Machine-learning estimates, not calculations

ML-estimated r2SCAN+rVV10 run on P63/mmc Re(0001) on Cccm SrGa2Te4(010) (remark: this method failed a lab check: work of separation) finished: work of separation = 0.97 J/m²
ML-estimated r2SCAN+rVV10 run on Fm-3m Ag(100) on Fd-3m HfW2(111) finished: work of separation = 3.17 J/m²
ML-estimated r2SCAN+rVV10 run on Re(0001) bonded to MoSi-terminated Mo3Si(001) (remark: this method has passed no lab check, and failed one on pairs that react) finished: work of separation = 4.91 J/m²
ML-estimated r2SCAN+rVV10 run on Pm-3m NiAl(110) on Fm-3m Al(110) finished: work of separation = 2.92 J/m²
ML-estimated r2SCAN+rVV10 run on Ba(110) bonded to S-terminated Ti2SC(0001) (remark: this method has passed no lab check, and failed one on pairs that react) finished: work of separation = 2.35 J/m²
ML-estimated r2SCAN+rVV10 run on Cmcm ZrSi2(021) on Pm-3m ScPd3(110) finished: work of separation = 3.69 J/m²
ML-estimated r2SCAN+rVV10 run on Fm-3m Ir(111) on I4/mmm NbPd3(101) finished: work of separation = 5.5 J/m²
ML-estimated r2SCAN+rVV10 run on film of Ibam Ba2ZnSb2(110) on P-421m BaS3(101) finished: work of separation = 0.63 J/m²
ML-estimated r2SCAN+rVV10 run on film of I4/mcm Ni2B(110) on P63/m Nb3Se4(10-10) finished: work of separation = 2.07 J/m²
ML-estimated r2SCAN+rVV10 run on film of Fd-3m TiW(110) [bcc (110)] on Fm-3m HfO2(110) (remark: this method failed a lab check: work of separation) finished: work of separation = 2.47 J/m²
ML-estimated r2SCAN+rVV10 run on film of Pm-3m YPt3(100) on Pmmn Cu3Al(001) finished: work of separation = 3.85 J/m²
ML-estimated r2SCAN+rVV10 run on P6422 TaSi2(0001) on Pm-3m ScPt3(111) finished: work of separation = 4.44 J/m²
ML-estimated r2SCAN+rVV10 run on film of I4/m Nb21S8(100) on Cmcm TaB(001) finished: work of separation = 4.55 J/m²
ML-estimated r2SCAN+rVV10 run on film of Fm-3m Th(111) on Fm-3m ScB12(100) finished: work of separation = 3.62 J/m²
ML-estimated r2SCAN+rVV10 run on film of P4/mmm MnPd(110) on Pmmn Cu3Al(021) finished: work of separation = 3.02 J/m²
ML-estimated r2SCAN+rVV10 run on film of Pm-3m Rb3AuO(110) on I-42d ZnSiAs2(110) finished: work of separation = 0.39 J/m²
ML-estimated r2SCAN+rVV10 run on Au(111) bonded to W5Si3(101) (remark: this method has passed no lab check, and failed one on pairs that react) finished: work of separation = 2.79 J/m²
ML-estimated r2SCAN+rVV10 run on film of P-3m1 Co2AlSi2(01-11) on P4/nmm PbClF(001) (remark: this method failed a lab check: work of separation) finished: work of separation = 0.43 J/m²
ML-estimated r2SCAN+rVV10 run on film of P63/mmc Os(10-10) on P4/mcc NbTe4(110) finished: work of separation = 1.93 J/m²
ML-estimated r2SCAN+rVV10 run on film of P4/mbm Nb3B2(100) on R-3m CuAlO2(01-12) (remark: this method failed a lab check: work of separation) finished: work of separation = 1.89 J/m²
ML-estimated r2SCAN+rVV10 run on Pmmn CuTe(001) on Fm-3m BaO(100) (remark: this method failed a lab check: work of separation) finished: work of separation = 0.34 J/m²
ML-estimated r2SCAN+rVV10 run on film of Pm-3m K3OI(110) on Fm-3m Mg2Si(110) finished: work of separation = 0.24 J/m²
ML-estimated r2SCAN+rVV10 run on film of Fm-3m HoTe(100) on Pm-3m CoAl(100) finished: work of separation = 2.95 J/m²
ML-estimated r2SCAN+rVV10 run on Pm-3m LaSn3(100) on P4/mcc TaTe4(100) finished: work of separation = 1.16 J/m²